README: all listed values are machine-learned estimates of what the stated method would give and should not be cited as calculations or measurements. Some random noise has been added.

ML-r2SCAN interfacial segregation energy for one N atom in place of a host Ge atom at the interface of PtSi on Ge(110) (remark: an idealized interface): -2.1 eV.
Question: For an interstitial Zn atom located at the SiGe(110)/Gd3Si5 boundary (remark: an idealized interface), what is the dopant segregation energy (best interface site relative to the semiconductor interior, negative if the interface is preferred) in ML-r2SCAN? Answer: -3.1 eV.
The predicted segregation energy per dopant atom for an interface between Ti2N and SiGe(001) containing an extra W atom between lattice sites (remark: an idealized interface), using ML-r2SCAN, is -3.6 eV.
If ML-r2SCAN is used for a single Sc interstitial at the La (fcc)/Si(001) interface (remark: an idealized interface), the resulting solute segregation energy (energy with the dopant at its preferred interface site less that with it in the semiconductor) is -0.8 eV.
The ML-r2SCAN prediction for the solute segregation energy (energy with the dopant at its preferred interface site less that with it in the semiconductor) of one H atom in an interstitial position in the interfacial region of Zr5Si3/Si(111) (remark: an idealized interface) is -1.7 eV.
In the case of a single Ge atom replacing Si at the boundary between Si(001) and a film of Nb3Ge (remark: an idealized interface), the minimum segregation energy (interface minus semiconductor interior, at the most favourable site) from ML-r2SCAN is 0.08 eV.
We report the ML-r2SCAN dopant segregation energy (positive if the dopant prefers the semiconductor interior to every interface site) for Sb at a site normally held by Si at the Si(001) face beneath a layer of ScGe (CrB type) (remark: an idealized interface) as -0.91 eV.
Note that the ML-r2SCAN dopant segregation energy for Ni at an interstitial site located at the Si(001)/Ti2In5 boundary (remark: an idealized interface) is -1.7 eV.
Question: For S at a site normally held by Si in the interfacial region of ErAu/Si(111) (remark: an idealized interface), what is the segregation energy (energy change on moving the dopant from inside the semiconductor to its most stable interface site) in ML-r2SCAN? Answer: -2.5 eV.
Evaluating the interface segregation energy (lowest-energy interface site minus semiconductor bulk site) for a single Cl interstitial at the ScP/Si(001) interface (remark: an idealized interface) with ML-r2SCAN gives -4.5 eV.
Evaluating the dopant segregation energy (best interface site relative to the semiconductor interior, negative if the interface is preferred) for S on a host lattice site at the SiGe(110) face beneath a layer of K (bcc) (remark: an idealized interface) with ML-r2SCAN gives -2.74 eV.
